# A fitted model's guesses for materials that may not exist (not calculations)

[ML-r²SCAN] Al1 Ga1 La1 (P2_1/c): visible light transmittance of a 10 nm film = 22.7 %
[ML-r²SCAN] Ag1 Ga2 In4 Nb1 (P4/mmm): visible light transmittance of a 10 nm film = 12.9 %
[ML-r²SCAN] ZrGa9Sb2 (P4/mmm): visible light transmittance of a 10 nm film = 10.1 %
[ML-r²SCAN] Dy5 Tl3 (P6_3/mcm): visible light transmittance of a 10 nm film = 30.1 %
[ML-r²SCAN] Gd1 Ir2 Nb2 (I4/mmm): visible light transmittance of a 10 nm film = 24.6 %
[ML-r²SCAN] Ba1 Pd2 Sb2 (P2_1/m): visible light transmittance of a 10 nm film = 56.0 %
[ML-r²SCAN] Al3 Hf2 V1 (R-3m): visible light transmittance of a 10 nm film = 20.2 %
[ML-r²SCAN] Ac3 Al10 La3 Pt8 (P4mm): visible light transmittance of a 10 nm film = 33.8 %